| Formula | Space group | System | Method | Remark | Result |
|---|---|---|---|---|---|
| Mo2LaSbO9 | #15 | Sn_Sb center | an ML model of the study of a defect (r2SCAN, against HSE06's band edges) | further charges may be stable | defect formation energy E_f (EF at midgap, most favorable chemical potentials) 1.37 eV |
| Sr5SeS4 | #12 | V_S center, in the growth environment that most promotes this defect | ML-r2SCAN with HSE06 band edges | further charges may be stable | defect formation enthalpy with the Fermi energy at midgap -0.79 eV |
| Bi2O2Se (bismuth oxyselenide) | #15 | H_i center, in the growth environment that most promotes this defect | ML-r2SCAN+rVV10 with HSE06 band edges | further charges may be stable | defect formation enthalpy with the Fermi energy at midgap 0.26 eV |
| Sc2W3O12 | Pbcn | Zr on Sc's site, in the growth that favours it most | ML-r2SCAN with HSE06 band edges | further charges may be stable | defect formation enthalpy with the Fermi energy at midgap -0.58 eV |